Surrogate-model predictions

estimated HSE06 gives interstitial F next to interstitial K in α-quartz SiO2 (P3221) a complex binding energy ((F_i-K_i)^• formed from F_i^× + K_i^•, isolated defects minus complex) of 0.4 eV.
surrogate HSE06 predicts that the Sc_Si-Li_i complex in disilicon dinitride oxide (Si2N2O) (Cmc2_1) has a complex binding energy (EF at the VBM, isolated defects minus complex) of 0.5 eV.
ML-HSE06 predicts that the F_Si-Pt_Si complex in zincblende SiGe (chemically ordered alloy) has a complex binding energy ((F_Si-Pt_Si)^•• formed from F_Si^•• + Pt_Si^×, isolated defects minus complex) of 0.83 eV.
surrogate HSE06 gives Pd on Si's site next to Zn on Si's site in diamond cubic Si (Fd-3m) a complex binding energy ((Pd_Si-Zn_Si)^× formed from Pd_Si^• + Zn_Si′, isolated defects minus complex) of 1.93 eV.
estimated HSE06 predicts that the C_Te-Na_Zn complex in zincblende zinc telluride has a complex binding energy (EF at the CBM, isolated defects minus complex) of -0.39 eV.
ML-predicted HSE06 predicts that the As_C-B_C complex in 4H-silicon carbide has a complex binding energy ((As_C-B_C)^• formed from As_C^• + B_C^×, isolated defects minus complex) of 0.36 eV.
ML-HSE06 gives the Sr_Mo-V_Mo complex in 2H-molybdenum(IV) sulfide (P6_3/mmc) a complex binding energy (EF at midgap, isolated defects minus complex) of 2.01 eV.
ML-HSE06 gives La-site Ti paired with a vanadium interstitial in hexagonal lanthanum(III) oxide (P-3m1) a complex binding energy ((Ti_La-vanadium_i)′ formed from Ti_La′ + vanadium_i^×, isolated defects minus complex) of 1.02 eV.
ML-estimated HSE06 gives the Li_In-W_In complex in c-indium sesquioxide a complex binding energy (neutral defects, isolated defects minus complex) of 5.54 eV.
ML-estimated HSE06 gives the B_Zr-Ga_Zr complex in m-zirconium oxide a complex binding energy ((B_Zr-Ga_Zr)^• formed from B_Zr^• + Ga_Zr^×, isolated defects minus complex) of 1.36 eV.
ML-predicted HSE06 gives Re on Hf's site next to Zr on Hf's site in monoclinic HfO2 (P21/c) a complex binding energy ((Re_Hf-Zr_Hf)^× formed from Re_Hf^× + Zr_Hf^×, isolated defects minus complex) of -0.01 eV.
estimated HSE06 predicts that C on As's site next to Nb on B's site in cubic BAs (F-43m) has a complex binding energy (neutral defects, isolated defects minus complex) of 2.34 eV.